Estimated by a model fitted to DFT

| Formula | Functional | Remark | Work of separation [J/m²] |
|---|---|---|---|
| interface between Ca(001) and IrO2(101) | surrogate r²SCAN+rVV10 | this method has passed no lab check, and failed one on pairs that react | 3.7 |
| LaPb3(110) deposited on SiC2N4(100) | surrogate r²SCAN+rVV10 | this method failed a lab check: work of separation | 1.3 |
| P6222 TaGe2(10-10) on P4/nmm Ba2OTe(001) | surrogate r²SCAN+rVV10 | this method failed a lab check: work of separation | 1 |
| ThTe(110) deposited on Sr(0001) | surrogate r²SCAN+rVV10 | - | 1 |
| Pm-3m Ti3AlC(110) on Fm-3m Ag(110) | surrogate r²SCAN+rVV10 | - | 3.9 |
| HfMo2(100) deposited on Cu3NbS4(100) | surrogate r²SCAN+rVV10 | this method failed a lab check: work of separation | 2.8 |
| monoclinic MoO2(010) deposited on TiAl3(112) | surrogate r²SCAN+rVV10 | - | 2.8 |
| Nb3B2(100) deposited on CoGe2(110) | surrogate r²SCAN+rVV10 | - | 4.4 |
| Nb5Se4(100) deposited on Li2S(111) | surrogate r²SCAN+rVV10 | this method failed a lab check: work of separation | 0.2 |
| interface between Sr(001) and N-terminated MoN(11−20) | surrogate r²SCAN+rVV10 | this method has passed no lab check, and failed one on pairs that react | 2.1 |
| Cmce Ga(100) on Pm-3m YbIn(111) | surrogate r²SCAN+rVV10 | - | 1.8 |
| Zr3O(10-11) deposited on ZrB2(11-20) | surrogate r²SCAN+rVV10 | - | 3.9 |
| Zr3AlN(001) deposited on Sn(101) | surrogate r²SCAN+rVV10 | - | 2.5 |
| MgSb2O6(001) deposited on CoF2(110) | surrogate r²SCAN+rVV10 | - | 1.5 |
| BaCu2Se2(101) deposited on Sr2NI(0001) | surrogate r²SCAN+rVV10 | - | 1 |
| K3AuO(110) deposited on YAlO3(100) | surrogate r²SCAN+rVV10 | - | 1.4 |
| NiAl(111) deposited on Ta2Se(001) | surrogate r²SCAN+rVV10 | - | 1.3 |
| RhSi(111) deposited on Ni3N(0001) | surrogate r²SCAN+rVV10 | - | 3.9 |
| Ca(001) on ZrO2(111) (baddeleyite structure) | surrogate r²SCAN+rVV10 | this method failed a lab check: a work of adhesion's change between two substrates | 1.1 |
| MgTiO3(01-12) deposited on ferroelectric orthorhombic HfO2(210) | surrogate r²SCAN+rVV10 | - | 2 |
| Cmcm CrB(021) on P6222 TaGe2(10-11) | surrogate r²SCAN+rVV10 | - | 4.4 |
| interface between Cu(001) and Bi2O3(−101) | surrogate r²SCAN+rVV10 | this method failed a lab check: a work of adhesion's change between two substrates | 1.1 |
| Mo2B(001) deposited on LaMg(100) | surrogate r²SCAN+rVV10 | - | 3.3 |
| P63/mmc Be(10-10) on P-421c Pd4S(001) | surrogate r²SCAN+rVV10 | - | 4.4 |
| P63/mmc Ru(10-11) on Fm-3m Rb2S(111) | surrogate r²SCAN+rVV10 | this method failed a lab check: work of separation | 1 |
| ZrTe(11-20) deposited on SrPd2(100) | surrogate r²SCAN+rVV10 | - | 1.8 |
| TaNi2(001) deposited on SrTiN2(001) | surrogate r²SCAN+rVV10 | this method failed a lab check: work of separation | 1.4 |
| ZrTe3(001) deposited on BaCu4S3(011) | surrogate r²SCAN+rVV10 | this method failed a lab check: work of separation | 0.5 |
| Pm-3m YbHg(100) on P63/mmc YCuO2(10-10) | surrogate r²SCAN+rVV10 | this method failed a lab check: work of separation | 1.7 |
| ScSe(100) deposited on TmOI(001) | surrogate r²SCAN+rVV10 | this method failed a lab check: work of separation | 0.8 |
| P63/mmc Tm(0001) on R-3m NaHoS2(10-11) | surrogate r²SCAN+rVV10 | this method failed a lab check: work of separation | 1.8 |
| VNi3(001) deposited on NiGe(011) | surrogate r²SCAN+rVV10 | - | 3.5 |